We used a machine-learned model to estimate what the named method would give for every value below; these are not calculations or measurements. Some random noise has been added.

Modelling one Na atom in an interstitial position as a nearest neighbour of one Fe atom in an interstitial position in BN (F-43m) with ML-HSE06, one finds that the binding energy (separated minus paired, all defects neutral) is 3.4 eV.
For the Ir(111)/rutile-type RuO2(110) interface with a sheet density of 1.3e15 F atoms per cm² (remark: not checked against measurements), we find the ML-r2SCAN film-substrate work of separation (including relaxation, with the impurity remaining on the surface where it is more stable) to be 0.4 J/m2.
Question: For one As atom in place of a host O atom paired with substitutional Nb on the Si site at nearest-neighbour distance in HfSiO4 (I41/amd) (remark: all defects neutral), what is the defect-pair binding energy in ML-HSE06? Answer: 4.3 eV.
As for the Ni_Si substitutional defect and the Li_Si substitutional defect side by side in SiGe, ordered as zinc blende (the real alloy is random), the neutral-pair binding energy (positive when the pair is more stable than its separate neutral parts) with ML-HSE06 comes out at 0.36 eV.
For the pair binding energy (energy of the isolated neutral defects minus that of the neutral pair) of a substitutional Cd atom adjacent to substitutional Ca in silicon, ML-HSE06 yields 1.49 eV.
The ML-HSE06 data give the neutral complex binding energy for a pair of adjacent defects in C (Fd-3m) comprising an interstitial vanadium atom and Br at a site normally held by C as 2.58 eV.
The ML-r2SCAN functional places the segregation energy (minimum dopant energy over interface sites minus its energy within the semiconductor) for the Ga_Si substitutional defect sitting between the Lu (hcp) film and the SiGe(001) surface (remark: an idealized interface) at about -0.3 eV.
